1. non-crystalline 37.5Sc2O3–36.8SiO2–9.6Al2O3–16.2SrO (mol%): an ML model of a learned potential ρ_mass 3.4 g/cm^3
2. monoclinic Ba2(AsO4)F [P2_1/c, #14]: ML-r2SCAN m_h* 12 m₀